Task: estimate the ML-r²SCAN result for K₂Tl₄Be₂O₅ (P4₂/mnm).
Answer: m_h* 1.70 mₑ

Task: estimate the ML-r²SCAN result for Na₃Zn₄Cd₂ (Cmcm).
Answer: E_f -0.05 eV atom⁻¹

Q: What does ML-r2SCAN+rVV10 give for 1L phosphorene in contact with Ti (0001)?
A: The work of separation without relaxation is 5.78 J m-2.

Q: What does ML-r²SCAN give for the (010) surface of BeGaSiN₃ (Cc) (from the bulk band edges)?
A: The ionization potential is 6.34 eV.

Q: What does ML-r²SCAN give for Li2Ca3NiO6 (C2/m) (at 300 K)?
A: The monoisotopic lattice thermal conductivity is 4.1 W/(m K).

Task: estimate the ML-HSE06 result for a magnesium vacancy defect (Vac_Mg) in Mg₂Cd₃TeS₄ (P2₁) (remark: further charges may be stable).
Answer: acceptor ionization energy (0/−1) 1.02 eV

Q: What does ML-r2SCAN+rVV10 give for amorphous Si83Cr17 oxynitride with 40% N (remark: a learned potential made the glass)?
A: The volumetric mass density is 2.96 g/cc.

Task: estimate the ML-HSE06 + spin-orbit coupling result for the InAs₁₋ₓPₓ (x = 0.5625)–In₀.₂₅Al₀.₇₅As₀.₆₈₇₅Sb₀.₃₁₂₅ heterointerface grown on InP(110) (remark: this method failed a lab check).
Answer: band offset VBM(InAs₀.₄₃₇₅P₀.₅₆₂₅) − VBM(In₀.₂₅Al₀.₇₅As₀.₆₈₇₅Sb₀.₃₁₂₅) -0.16 eV